Estimates, from a fitted model

Columns: ML-estimated S-wave velocity [km s⁻¹]; ML-estimated formation enthalpy [eV/atom]; ML-estimated coefficient of linear thermal expansion [10⁻⁶/K]
Zr6OsBi2 | 2.46 -0.54 9.0
CoTaS (Pbca, no. 61) | 2.91 -0.68 9.1
Ce3Ag4Ge4 | 2.30 -0.57 15.5
Co0.2Pd0.8B1.97 | 3.53 -0.14 9.2
LuNi0.5Co0.5Sb | 2.42 -0.79 11.3
TmPd0.9Co0.1Sb (F-43m, no. 216) | 2.29 -1.12 11.1
Nb0.55Ti0.45FeBi | 2.38 -0.13 10.0
Li2.91Ag0.09SbSe4 (I-42m, no. 121) | 1.68 -0.83 15.9
HoTeH | 2.52 -1.25 13.4
Pb0.1Sn0.9 | 1.54 -0.04 18.6
Cu2Ga0.12Ge0.88Se3 | 2.02 -0.32 9.7
Ba4Ti3IrO12 | 3.11 -3.04 10.7
Mn0.4Re3.6As6S3 | 2.44 -0.29 8.1
Cu2SiO4 | 3.34 -1.79 9.2
HgSb | 1.39 0.01 15.2
Cu0.2Ag0.8AlTe2 | 1.83 -0.44 7.5
Co8N | 3.19 0.00 11.4
LaNi3C | 2.47 -0.35 10.2
Au0.92Pt4Sb8Sn4 | 1.89 -0.35 12.2
Eu1.12Ir0.9506Co0.0294Sb0.9 | 1.84 -0.83 12.5
K0.2Cs0.8HSeO3 | 1.62 -1.33 33.5
Ca(KO)2 | 3.10 -2.08 21.5
Fe3Sb | 2.31 -0.03 14.3
Ca2CoEr2O12S2 | 2.95 -2.72 11.2